ML-r2SCAN+rVV10 with HSE06 band edges gives P2₁/m HfTe₃(101)/R3̄m Sb₂Te₃(0001) (remark: this method failed a lab check) a Schottky barrier height for electrons of 0.07 eV.
ML-DFT (r2SCAN) predicts that LaBiTe₃ [Pnma, #62] has a r2SCAN electronic dielectric constant of 14.8.
ML-r2SCAN+rVV10 gives RbKLi₂Te₂ [P4mm, #99] a B0 of 20.4 GPa.
ML-r2SCAN+rVV10 with HSE06 band edges gives an Al(111) coating on TiO2-terminated SrTiO₃(001) (cubic perovskite type) a Schottky barrier height for electrons of 0.06 eV.